Estimated by a model fitted to DFT

Formula	Symmetry	System	Method	Remark	Result
4H-SiC	-	Li on Si's site next to N on C's site	ML-estimated HSE06	shallow levels aren't counted	E(+1/0) − E_VBM 0.09 eV
ZrO2	P42/nmc	aluminum migration by the vacancy mechanism, tetragonal, on Zr's site, paired with a vacancy of Zr, charge -5	estimated r2SCAN	-	migration barrier 2.87 eV
monoclinic HfO2	-	complex of nitrogen at an oxygen site and a Ni_Hf substitution	estimated HSE06	shallow levels aren't counted	+4/+3 level, VBM-referenced 0.39 eV